Machine-learning estimates for possibly hypothetical materials

UO2(NO3)2 in P21/c, #14 was studied in ML-r2SCAN, where its electron effective mass equals 35 m_e.

Within ML-r2SCANh, plumbous oxide (PbO) in P63mc, #186 is found to have a static dielectric constant of 15.6.

Within ML-r2SCAN+rVV10, N30H38Se6 in P-1, #2 is found to have a hole mass of 7.2 m_e.

Within ML-r2SCAN+rVV10, glassy Zr-Sr-O (cation ratio Zr:Sr = 63:37) (remark: a learned potential made the glass) is found to have a formation energy of -3.55 eV/atom.